Y6SbTe2 in Pnma, No. 62 | ML-DFT (r2SCAN) | cell volume per atom: 29.0 Å³ per atom
C8H5F3O2 in P21/c, No. 14 | ML-r2SCAN+rVV10 | cell volume per atom: 9.91 Å³ per atom
PdTc2Cu in Cm, No. 8 | ML-DFT (r2SCAN) | cell volume per atom: 13.7 Å³ per atom
CaAc3Ag4 in P4/mmm, No. 123 | ML-DFT (r2SCAN) | cell volume per atom: 28.9 Å³ per atom
SnPbBi3Te3 in Pm-3m, No. 221 | ML-r2SCAN+rVV10 | cell volume per atom: 33.4 Å³ per atom
α-CdCrO4 | ML-hybrid DFT (HSE06) | cell volume per atom: 14.4 Å³ per atom
Ni2BeGe in Fm-3m | ML-DFT (r2SCAN) | cell volume per atom: 10.4 Å³ per atom
SbCoIn2Sn2 in I-42d | ML-r2SCAN+rVV10 | cell volume per atom: 24.5 Å³ per atom
CoPt2Al4 in R-3m, No. 166 | ML-DFT (r2SCAN) | cell volume per atom: 14.6 Å³ per atom
Fe4Au3Al2 in C2/m, No. 12 | ML-DFT (r2SCAN) | cell volume per atom: 14.4 Å³ per atom
La4PtIn in C2/c, No. 15 | ML-DFT (r2SCAN) | cell volume per atom: 32.2 Å³ per atom
LaPdFeGa2 in I-4m2, No. 119 | ML-DFT (r2SCAN) | cell volume per atom: 19.2 Å³ per atom
CaNiMg5 in P4/mmm, No. 123 | ML-DFT (r2SCAN) | cell volume per atom: 22.8 Å³ per atom
Cd4PoSe3 in Pm-3m, No. 221 | ML-r2SCAN+rVV10 | cell volume per atom: 25.0 Å³ per atom
Sr2ZnNiP2 in P2/c, No. 13 | ML-DFT (r2SCAN) | cell volume per atom: 21.5 Å³ per atom
UNi3B6 in I4mm, No. 107 | ML-DFT (r2SCAN) | cell volume per atom: 9.13 Å³ per atom